Surrogate-model predictions

Task: estimate the ML-predicted DFT-HSE06 result for Ni_i diffusion in garnet Y3Al5O12 (No. 230) (charge state +1).
Answer: migration barrier 0.5 eV

Q: What does ML-predicted DFT-r2SCAN give for W_i diffusion in θ-Al2O3 (No. 12) (charge state +4)?
A: The migration barrier is 1.96 eV.

Q: What does ML-DFT-HSE06 give for Mo_i diffusion in tetragonal SrTiO3 (No. 140) (charge state +2)?
A: The migration barrier is 1.77 eV.

Q: What does ML-predicted DFT-r2SCAN give for Pd_i diffusion in wurtzite ZnO (No. 186) (charge state +3)?
A: The migration barrier is 0.88 eV.

Q: What does ML-predicted DFT-r2SCAN give for In_i diffusion in tetragonal ZrO2 (No. 137) (charge state +3)?
A: The migration barrier is 2.06 eV.

Task: estimate the ML-predicted DFT-r2SCAN result for C_i diffusion in zincblende ZnTe (No. 216) (charge state +2).
Answer: migration barrier 0.72 eV

Task: estimate the ML-predicted DFT-r2SCAN result for Zn migration by the vacancy mechanism in ZrN (Fm-3m) (rock-salt, on N's site, paired with a vacancy of N).
Answer: migration barrier 3.56 eV

Task: estimate the estimated DFT-r2SCAN result for Mn migration by the vacancy mechanism in Ti (P63/mmc) (hcp, on Ti's site, paired with a vacancy of Ti).
Answer: migration barrier 0.68 eV

Q: What does surrogate DFT-r2SCAN give for v_Te-mediated C_Te diffusion in zincblende CdTe (No. 216) (charge state 0)?
A: The migration barrier is 1.66 eV.

Q: What does surrogate DFT-HSE06 give for Ta migration by the interstitial mechanism in HfZrO4 (Pc) (ordered ferroelectric, charge +5)?
A: The migration barrier is 2.5 eV.

Task: estimate the surrogate DFT-r2SCAN result for N migration by the vacancy mechanism in SiC (F-43m) (3C, on Si's site, paired with a vacancy of Si, charge -1).
Answer: migration barrier 5.75 eV

Q: What does surrogate DFT-HSE06 give for v_Ge-mediated Be_Ge diffusion in rutile GeO2 (No. 136) (charge state -6)?
A: The migration barrier is 2.28 eV.

Task: estimate the ML-predicted DFT-r2SCAN result for Ba_i diffusion in β-Ga2O3 (No. 12) (charge state +2).
Answer: migration barrier 1.14 eV

Q: What does ML-estimated DFT-r2SCAN give for Lu migration by the vacancy mechanism in Cu (Fm-3m) (fcc, on Cu's site, paired with a vacancy of Cu)?
A: The migration barrier is 1 eV.

Task: estimate the surrogate DFT-r2SCAN result for Fe_i diffusion in zincblende ZnSe (No. 216) (charge state +3).
Answer: migration barrier 0.78 eV

Task: estimate the ML-estimated DFT-r2SCAN result for Se_i diffusion in β-Si3N4 (No. 176) (charge state 0).
Answer: migration barrier 0.3 eV

Task: estimate the surrogate DFT-r2SCAN result for v_O-mediated As_O diffusion in rutile TiO2 (No. 136) (charge state -1).
Answer: migration barrier 2.74 eV

Q: What does surrogate DFT-r2SCAN give for v_Ni-mediated Li_Ni diffusion in fluorite-type NiSi2 (No. 225)?
A: The migration barrier is 3.24 eV.

Task: estimate the ML-predicted DFT-r2SCAN result for In_i diffusion in wurtzite BeO (No. 186) (charge state +3).
Answer: migration barrier 1.71 eV

Q: What does ML-estimated DFT-r2SCAN give for v_Co-mediated Bi_Co diffusion in fluorite-type CoSi2 (No. 225)?
A: The migration barrier is 3.1 eV.

Task: estimate the surrogate DFT-r2SCAN result for Zr migration by the interstitial mechanism in GaN (P63mc) (wurtzite, charge +3).
Answer: migration barrier 1.77 eV

Q: What does ML-DFT-r2SCAN give for v_Al-mediated Sr_Al diffusion in wurtzite AlN (No. 186) (charge state -4)?
A: The migration barrier is 2.92 eV.

Q: What does ML-predicted DFT-HSE06 give for He_i diffusion in zincblende InP (No. 216) (charge state 0)?
A: The migration barrier is 0.81 eV.

Q: What does surrogate DFT-r2SCAN give for v_Ge-mediated Co_Ge diffusion in diamond-cubic Ge (No. 227) (charge state +2)?
A: The migration barrier is 1.02 eV.

Q: What does ML-estimated DFT-r2SCAN give for v_C-mediated Y_C diffusion in rocksalt TiC (No. 225)?
A: The migration barrier is 5.19 eV.

Q: What does ML-predicted DFT-HSE06 give for Mn migration by the interstitial mechanism in GaAs (F-43m) (zinc-blende, charge +3)?
A: The migration barrier is 0.94 eV.

Task: estimate the surrogate DFT-r2SCAN result for Ga migration by the interstitial mechanism in Cu2O (Pn-3m) (cuprite, charge +1).
Answer: migration barrier 0.47 eV

Task: estimate the estimated DFT-r2SCAN result for Li migration by the vacancy mechanism in AlAs (F-43m) (zinc-blende, on Al's site, paired with a vacancy of Al, charge -5).
Answer: migration barrier 1.71 eV

Q: What does ML-predicted DFT-r2SCAN give for Y_i diffusion in zincblende GaP (No. 216) (charge state +1)?
A: The migration barrier is 1.41 eV.

Task: estimate the ML-estimated DFT-r2SCAN result for Zn migration by the vacancy mechanism in TiSi2 (Fddd) (C54, on Si's site, paired with a vacancy of Si).
Answer: migration barrier 1.11 eV

Task: estimate the ML-predicted DFT-r2SCAN result for Al_i diffusion in zircon-type HfSiO4 (No. 141) (charge state -1).
Answer: migration barrier 1 eV

Q: What does ML-estimated DFT-r2SCAN give for v_B-mediated Zr_B diffusion in zincblende BAs (No. 216) (charge state 0)?
A: The migration barrier is 3.82 eV.